Machine-learning estimates, not calculations

| compound | method | remark | work of separation [J/m²] |
|---|---|---|---|
| P6_3/mmc Ta2AlC(0001)/Pm-3m Fe4N(111) interface | ML-predicted r²SCAN+rVV10 | - | 5.36 |
| I-4 ZnAl2Te4(100)/I-42d MgSiAs2(101) interface | ML-predicted r²SCAN+rVV10 | - | 0.6 |
| Fm-3m BaO(100)/Pnma LaLuO3(100) interface | ML-predicted r²SCAN+rVV10 | - | 0.84 |
| P4/mmm TiAl(110)/P6_3/mcm Sc5Si3(10-10) interface | ML-predicted r²SCAN+rVV10 | - | 2.75 |
| Fm-3m LaSe(100)/Fm-3m PaN(100) interface | ML-predicted r²SCAN+rVV10 | - | 1.29 |
| P6_3/mmc La(0001)/Fm-3m BaO(100) interface | ML-predicted r²SCAN+rVV10 | this method failed a lab check: work of separation | 0.91 |
| R-3m LiRhO2(10-14)/Cmcm BaPdS2(110) interface | ML-predicted r²SCAN+rVV10 | - | 1.15 |
| Fm-3m Ca(111)/Fm-3m RbF(100) interface | ML-predicted r²SCAN+rVV10 | this method failed a lab check: work of separation | 0.3 |